At the ML-r²SCAN shifted to the HSE06 gap level, NaSc(SiN2)2 (Pbcn, No. 60) shows an estimated absorption edge offset above Eg of 0.34 eV.

At the ML-r²SCAN shifted to the HSE06 gap level, NaSiNbO5 (C2/m, No. 12) shows an estimated absorption edge offset above Eg of 0.25 eV.

According to ML-r²SCAN+U shifted to the HSE06 gap, Na2PdPO3F4 (P21/c) has an estimated absorption edge offset above Eg of 0.04 eV.

At the ML-r²SCAN+rVV10 shifted to the HSE06 gap level, FrLiAs3 (F-43m, No. 216) shows an estimated absorption edge offset above Eg of 0.24 eV.

According to ML-r²SCAN shifted to the HSE06 gap + spin-orbit coupling, BaPb2Br6 (P-31m) has an estimated absorption edge offset above Eg of 0.11 eV.

At the ML-r²SCAN shifted to the HSE06 gap level, Ra2AmNpO6 (C2/m, No. 12) shows an estimated absorption edge offset above Eg of 0.17 eV.

At the ML-r²SCAN shifted to the HSE06 gap level, AgBiPdS3 (P2_12_12_1, No. 19) shows an estimated absorption edge offset above Eg of 0.18 eV.

At the ML-r²SCAN+rVV10 shifted to the HSE06 gap level, Ca2ScSbN4 (P2/c, No. 13) shows an estimated absorption edge offset above Eg of 0.28 eV.

According to ML-r²SCAN shifted to the HSE06 gap, K2Ta2Se3S (P3m1) has an estimated absorption edge offset above Eg of 0.57 eV.

According to ML-r²SCAN+rVV10 shifted to the HSE06 gap, W3HfBr4Cl3 (P3m1, No. 156) has an estimated absorption edge offset above Eg of 0.11 eV.

According to ML-r²SCAN+rVV10 shifted to the HSE06 gap, Tl3SbS3 (R3m, No. 160) has an estimated absorption edge offset above Eg of 0.15 eV.

According to ML-r²SCAN shifted to the HSE06 gap, Na2SrGeS4 (R3c, No. 161) has an estimated absorption edge offset above Eg of 0.35 eV.

According to ML-r²SCAN shifted to the HSE06 gap + spin-orbit coupling, AcNpO6 (I4/mmm) has an estimated absorption edge offset above Eg of 0.40 eV.

According to ML-r²SCAN shifted to the HSE06 gap, BaTcH9 (P1, No. 1) has an estimated absorption edge offset above Eg of 0.34 eV.

At the ML-r²SCAN+rVV10 shifted to the HSE06 gap level, ordered Cd1.5Zn3.5Cl8 (P-4m2, No. 115) shows an estimated absorption edge offset above Eg of 0.48 eV.

At the ML-r²SCAN+rVV10 shifted to the HSE06 gap level, Ba3Sr3Te4SeS (Pmma) shows an estimated absorption edge offset above Eg of 0.56 eV.

At the ML-r²SCAN shifted to the HSE06 gap level, K3AmO6 (Cmcm) shows an estimated absorption edge offset above Eg of 0.07 eV.

At the ML-r²SCAN+rVV10 shifted to the HSE06 gap level, ZnLa2O3Cl2 (Pnma, No. 62) shows an estimated absorption edge offset above Eg of 0.44 eV.

According to ML-r²SCAN+rVV10 shifted to the HSE06 gap, C12H9Br2IN2Zn (P-1, No. 2) has an estimated absorption edge offset above Eg of 0.08 eV.

At the ML-r²SCAN+rVV10 shifted to the HSE06 gap level, Zn4H4I3ClO4 (Pbca) shows an estimated absorption edge offset above Eg of 0.22 eV.

At the ML-r²SCAN shifted to the HSE06 gap level, GdDyV12Bi2O36 (P1, No. 1) (remark: 4f levels left out) shows an estimated absorption edge offset above Eg of 0.13 eV.

According to ML-r²SCAN shifted to the HSE06 gap, SrTc2O8 (C2/m, No. 12) has an estimated absorption edge offset above Eg of 0.11 eV.

At the ML-r²SCAN shifted to the HSE06 gap level, AgLu2Se3F (P2_1/m, No. 11) shows an estimated absorption edge offset above Eg of 0.53 eV.

At the ML-r²SCAN+rVV10 shifted to the HSE06 gap level, C8H8VO9Pr (P-1, No. 2) (remark: 4f levels left out) shows an estimated absorption edge offset above Eg of 0.05 eV.

At the ML-r²SCAN+rVV10 shifted to the HSE06 gap level, BiGa2AlS6 (C2/c) shows an estimated absorption edge offset above Eg of 0.32 eV.

At the ML-r²SCAN+rVV10 shifted to the HSE06 gap level, GaSiAsO5 (R3, No. 146) shows an estimated absorption edge offset above Eg of 0.15 eV.

According to ML-r²SCAN+rVV10 shifted to the HSE06 gap, (VH3OH)3PO4 (P1, No. 1) has an estimated absorption edge offset above Eg of 0.05 eV.

According to ML-r²SCAN shifted to the HSE06 gap, K4AmO4 (C2/m, No. 12) has an estimated absorption edge offset above Eg of 0.12 eV.

At the ML-r²SCAN+rVV10 shifted to the HSE06 gap level, Cs2Ag2USe4 (C2/m) shows an estimated absorption edge offset above Eg of 0.42 eV.

At the ML-r²SCAN+rVV10 shifted to the HSE06 gap level, C8H16As6O6S2 (P-1, No. 2) shows an estimated absorption edge offset above Eg of 0.13 eV.

At the ML-r²SCAN shifted to the HSE06 gap level, β-RbSmMo2O8 (remark: 4f levels left out) shows an estimated absorption edge offset above Eg of 0.18 eV.

At the ML-r²SCAN shifted to the HSE06 gap level, CaV2TeO8 (C2/m) shows an estimated absorption edge offset above Eg of 0.31 eV.